# Predictions of a model fitted to DFT for known or invented materials

With ML-r2SCAN, quasi-harmonic to first order, we obtain for MgTaIn2 [P63/mmc] a mean linear thermal expansion coefficient at room temperature from r2SCAN of 12.5 ppm/°C.
Calculations on R-3m YOF(0001) on P21/c Ca3WO6(001) with ML-r2SCAN+rVV10 with HSE06 band edges yield a valence band offset of YOF with respect to Ca3WO6 of -0.26 eV.
With ML-r²SCAN, we obtain for rhombohedral MnNi6Sn2Sb3Pt12 [R3m] an estimated band gap E_g of 0.00 eV.
Calculations on the Al (100)/PdSe2 monolayer junction with ML-r2SCAN+rVV10 with HSE06 band edges (remark: this method failed a lab check) yield an n-type Schottky barrier height of 1.07 eV.
Calculations on tetragonal VCo [P4/mmm] with ML-r²SCAN (remark: without LO-TO splitting) yield a highest Γ-point phonon frequency of 251 cm^-1.
With ML-r2SCAN+rVV10, we obtain for monoclinic BaAg2PbS3 [P2_1/c] an average electron effective mass of 0.55 m₀.
Calculations on a neutral sodium-site vacancy (V_Na) in rhombohedral NaNpO3 [R-3] (Na-rich conditions) with ML-r²SCAN yield an energy of formation of 3.50 eV.
With ML-r²SCAN, we obtain for monoclinic Ga5P3O2S [Pc] an average electron effective mass of 0.252 m₀.
With ML-r2SCAN+rVV10, we obtain for orthorhombic BaMn4ZnPbO11 [Pmmn] a modulus of rigidity (G) of 59 GPa.
With ML-r²SCAN, we obtain for triclinic BaGePBr7F4 [P-1] a formation energy from the elements of -1.71 eV per atom.
Calculations on the rhombohedral Rb2AgTe2AuSe2 (11-20) surface [R3m] with ML-r2SCAN+rVV10 yield a work function of 3.99 eV.
Calculations on the (113) surface of Ti4Cu [Fmmm] with ML-r²SCAN yield a work function of 4.12 eV.